Output of a DFT surrogate (not first-principles results)

crystal  symmetry  method  energy of formation [eV/atom]
Pd2AuIn  P4/nmm  ML-r2SCAN  -0.41